Machine-learning estimates, not calculations

AlAs (110)/Gd3BiO3 (100) interface / ML-r²SCAN+rVV10 / interfacial work of separation 1.38 J/m²
HoTl (111)/tetragonal ZrO2 (100) interface / ML-r²SCAN+rVV10 (remark: this method failed a lab check: work of separation) / interfacial work of separation 1.69 J/m²
WC (10-10)/BaS3 (100) interface / ML-r²SCAN+rVV10 (remark: this method failed a lab check: work of separation) / interfacial work of separation 1.19 J/m²
Pm-3n Nb3Pt(111) on P63/mcm Ti5Si3(0001) / ML-r²SCAN+rVV10 / interfacial work of separation 4.7 J/m²
W5Si3 (100)/Ca3BiN (100) interface / ML-r²SCAN+rVV10 (remark: this method failed a lab check: work of separation) / interfacial work of separation 2.43 J/m²
Ta2Ni (211)/MgSe (100) interface / ML-r²SCAN+rVV10 (remark: this method failed a lab check: work of separation) / interfacial work of separation 1.72 J/m²
MoB (001)/β-W (100) interface / ML-r²SCAN+rVV10 / interfacial work of separation 6.16 J/m²
Ru (0001)/KDyS2 (0001) interface / ML-r²SCAN+rVV10 (remark: this method failed a lab check: work of separation) / interfacial work of separation 0.42 J/m²
P41212 Ti5Si4(001) on P-3m1 Sm2O2S(0001) / ML-r²SCAN+rVV10 (remark: this method failed a lab check: work of separation) / interfacial work of separation 1.9 J/m²
HfTe3 (001)/Hf2S (0001) interface / ML-r²SCAN+rVV10 / interfacial work of separation 2.53 J/m²
Fd-3m Ge(111) on I4/mmm Sr2ZnN2(110) / ML-r²SCAN+rVV10 / interfacial work of separation 1.53 J/m²
Y3Ge5 (001)/Cu2CdGeSe4 (001) interface / ML-r²SCAN+rVV10 (remark: this method failed a lab check: work of separation) / interfacial work of separation 1.06 J/m²
CoAl (110) bonded to La-terminated La2SiO5 (010) / ML-r²SCAN+rVV10 (remark: this method failed a lab check: a work of adhesion's change between two substrates) / interfacial work of separation 1.16 J/m²
ZrS2 (0001)/InSiTe3 (0001) interface / ML-r²SCAN+rVV10 / interfacial work of separation 0.27 J/m²
LaZn (110)/MgCl2 (0001) interface / ML-r²SCAN+rVV10 (remark: this method failed a lab check: work of separation) / interfacial work of separation 0.34 J/m²
K2S (111)/PbSe (100) interface / ML-r²SCAN+rVV10 / interfacial work of separation 0.35 J/m²